Surrogate-model predictions

Crystal & Functional & Remark & Result \\
\hline
orthorhombic Hf$_3$AlN(001)/cubic Pt(111) & estimated r²SCAN+rVV10 & - & separation work 5.3 J m-2 \\
tetragonal In(101)/tetragonal CuBS$_2$(110) & estimated r²SCAN+rVV10 & this method failed a lab check: work of separation & separation work 0.5 J m-2 \\
cubic Ir$_2$P(100)/cubic BaNbO$_3$(100) & estimated r²SCAN+rVV10 & - & separation work 4.3 J m-2 \\
rhombohedral Ge$_4$As$_2$Te$_7$(0001)/hexagonal CuI(0001)B & estimated r²SCAN+rVV10 & - & separation work 0.2 J m-2 \\
monoclinic Sr$_2$B$_2$O$_5$(001)/tetragonal MgF$_2$(100) & estimated r²SCAN+rVV10 & - & separation work 0.7 J m-2 \\
P63/mmc MnBi(10-10) on R-3m CuInO2(01-12) & estimated r²SCAN+rVV10 & this method failed a lab check: work of separation & separation work 1.1 J m-2 \\
W(110) (Im-3m)/orthorhombic SrGd$_2$O$_4$(100) & estimated r²SCAN+rVV10 & this method failed a lab check: work of separation & separation work 1.1 J m-2 \\
orthorhombic V$_3$B$_4$(001)/cubic V$_3$Si(100) & estimated r²SCAN+rVV10 & - & separation work 5 J m-2 \\
orthorhombic FeAl$_3$Si$_2$(001)/hexagonal Tm(0001) & estimated r²SCAN+rVV10 & - & separation work 3.3 J m-2 \\
tetragonal TaNi$_2$(112)/cubic FeRh(100) & estimated r²SCAN+rVV10 & - & separation work 4.1 J m-2 \\
film of Cu$_3$Au(111) on Sr-terminated SrHfO$_3$(010) (orthorhombic perovskite type) & estimated r²SCAN+rVV10 & this method failed a lab check: a work of adhesion's change between two substrates & ideal work of separation (W$_{sep}$) 1 J m-2 \\
I4/mmm Rb2CaH4(001) on R-3m GeSb2Te4(0001) & estimated r²SCAN+rVV10 & - & separation work 0.2 J m-2 \\
rhombohedral SrSn$_2$As$_2$(0001)/rhombohedral RbDyO$_2$(10-14) & estimated r²SCAN+rVV10 & this method failed a lab check: work of separation & separation work 0.4 J m-2 \\
film of Pb(001) on PdSi(111) (MnP type) & estimated r²SCAN+rVV10 & this method has passed no lab check, and failed one on pairs that react & ideal work of separation (W$_{sep}$) 1.4 J m-2 \\
cubic ScPt$_3$(111)/hexagonal WC(10-10) & estimated r²SCAN+rVV10 & - & separation work 4 J m-2 \\
tetragonal FePt(001)/hexagonal WSe$_2$(0001) & estimated r²SCAN+rVV10 & this method failed a lab check: work of separation & separation work 1.3 J m-2 \\
tetragonal Ta$_2$Ni(101)/cubic MgO(100) & estimated r²SCAN+rVV10 & this method failed a lab check: work of separation & separation work 1.5 J m-2 \\
orthorhombic Zr$_2$Se(010)/rhombohedral SbI$_3$(0001) & estimated r²SCAN+rVV10 & this method failed a lab check: work of separation & separation work 1.6 J m-2 \\
film of Fe(110) on Ta$_2$O$_5$(100) (B-type pentoxide type) & estimated r²SCAN+rVV10 & this method failed a lab check: a work of adhesion's change between two substrates & ideal work of separation (W$_{sep}$) 1.6 J m-2 \\
P-6m2 NbN(10-10) on Pnma Sr2Sn(100) & estimated r²SCAN+rVV10 & this method failed a lab check: work of separation & separation work 1.3 J m-2 \\
orthorhombic CaBr$_2$(110)/cubic BaF$_2$(110) & estimated r²SCAN+rVV10 & - & separation work 0.5 J m-2 \\
tetragonal MnAl(001)/cubic MgO(100) & estimated r²SCAN+rVV10 & this method failed a lab check: work of separation & separation work 1 J m-2 \\
I-42d CuGaS2(103) on Cmcm CaSO4(010) & estimated r²SCAN+rVV10 & - & separation work 0.3 J m-2 \\
hexagonal CaAgP(0001)/rhombohedral Ba$_2$NF(01-12) & estimated r²SCAN+rVV10 & - & separation work 1.2 J m-2 \\
P63/mmc TiSe(10-10) on Fm-3m Co2MnAl(111) & estimated r²SCAN+rVV10 & - & separation work 2.7 J m-2 \\
orthorhombic BaPdS$_2$(010)/monoclinic SrSiO$_3$(11-1) & estimated r²SCAN+rVV10 & - & separation work 0.7 J m-2 \\
tetragonal Ag$_2$ZnSnS$_4$(110)/orthorhombic CuSbS$_2$(001) & estimated r²SCAN+rVV10 & - & separation work 0.6 J m-2 \\
tetragonal MoB(001)/orthorhombic CaPtO$_3$(011) & estimated r²SCAN+rVV10 & this method failed a lab check: work of separation & separation work 3 J m-2 \\
cubic LaRu$_2$(100)/cubic LaPb$_3$(100) & estimated r²SCAN+rVV10 & - & separation work 2 J m-2 \\
film of Be(0001) on Y-terminated YB$_2$(0001) (aluminium diboride type) & estimated r²SCAN+rVV10 & this method has passed no lab check, and failed one on pairs that react & ideal work of separation (W$_{sep}$) 2.8 J m-2 \\
P6/mmm TiB2(10-11) on I4/mmm La2BiO2(103) & estimated r²SCAN+rVV10 & - & separation work 1.5 J m-2 \\
cubic MgPd(110)/cubic PbSe(100) & estimated r²SCAN+rVV10 & this method failed a lab check: work of separation & separation work 1.1 J m-2 \\